According to ML-DFT (r2SCAN), Y6Mg5Ag [Cmmm] has a minimum unscreened plasma frequency of 2.92 eV.
According to ML-DFT (r2SCAN), Sr₂Ta₃CuGe₃C₂ [Cmmm] has a minimum unscreened plasma frequency of 1.88 eV.
According to ML-DFT (r2SCAN), Ni₁₂InTa₃ [P4/mmm] has a minimum unscreened plasma frequency of 1.57 eV.
At the ML-DFT (r2SCAN) level, GdCo₂Ni [Immm] shows a minimum unscreened plasma frequency of 2.82 eV.
At the ML-DFT (r2SCAN) level, BaPt₂SnSi [I4mm] shows a minimum unscreened plasma frequency of 4.14 eV.
According to ML-DFT (r2SCAN), BaCaLa₂Ir [P4/mmm] has a minimum unscreened plasma frequency of 2.32 eV.
At the ML-DFT (r2SCAN) level, NiCoS₄ [P2₁/c] shows a minimum unscreened plasma frequency of 1.60 eV.
At the ML-DFT (r2SCAN) level, ZrAgSb₂ [P4/nmm] shows a minimum unscreened plasma frequency of 2.66 eV.
According to ML-DFT (r2SCAN), NiNbBeSi₃ [Fmmm] has a minimum unscreened plasma frequency of 2.60 eV.
According to ML-DFT (r2SCAN), V7Sb3Mo9Pt2Rh4 [P4/mmm] has a minimum unscreened plasma frequency of 1.76 eV.
At the ML-DFT (r2SCAN) level, Nb₂Sn₅ [Cmmm] shows a minimum unscreened plasma frequency of 2.44 eV.
At the ML-DFT (r2SCAN) level, Sc₂AuMg₂ [P4/mbm] shows a minimum unscreened plasma frequency of 2.61 eV.
According to ML-r2SCAN+rVV10, La₁₄Al₃Ge₃Se₁₉ [I4/mcm] has a minimum unscreened plasma frequency of 0.91 eV.
According to ML-DFT (r2SCAN), Ti₃Al₃V₇Cu₃Ge₂ [P4/mmm] has a minimum unscreened plasma frequency of 1.17 eV.
At the ML-DFT (r2SCAN) level, TiPd₃Th [Cmcm] shows a minimum unscreened plasma frequency of 2.49 eV.
According to ML-DFT (r2SCAN), Sr2Pd6AgSi [C2/m] has a minimum unscreened plasma frequency of 3.27 eV.